Estimates for ideal, clean interfaces

{"formula": "P63/mmc Mg(0001) on Fm-3m Co(100)", "xc": "ML-r²SCAN+rVV10", "work of separation [J/m²]": 2.71}
{"formula": "orthorhombic V6Si5(010) on top of orthorhombic ScAlO3(100)", "xc": "ML-r²SCAN+rVV10", "remark": "this method failed a lab check: work of separation", "work of separation [J/m²]": 2.06}
{"formula": "hexagonal Pm(0001) on top of α-Cr2O3(0001)", "xc": "ML-r²SCAN+rVV10", "remark": "this method failed a lab check: work of separation", "work of separation [J/m²]": 2.87}
{"formula": "Fm-3m Ca(111) on Fm-3m Pt(100)", "xc": "ML-r²SCAN+rVV10", "work of separation [J/m²]": 4.08}
{"formula": "Pmmn Cu3Sn(100) on Cmcm YGe(111)", "xc": "ML-r²SCAN+rVV10", "work of separation [J/m²]": 1.8}
{"formula": "orthorhombic Sc2Te3(001) on top of triclinic Te3SeO8(001)", "xc": "ML-r²SCAN+rVV10", "work of separation [J/m²]": 0.49}
{"formula": "orthorhombic Ru2Si(010) on top of rhombohedral RbLaS2(10-14)", "xc": "ML-r²SCAN+rVV10", "remark": "this method failed a lab check: work of separation", "work of separation [J/m²]": 1.29}
{"formula": "Cmcm HfGe2(021) on Fd-3m Ge(110)", "xc": "ML-r²SCAN+rVV10", "remark": "this method failed a lab check: work of separation", "work of separation [J/m²]": 1.46}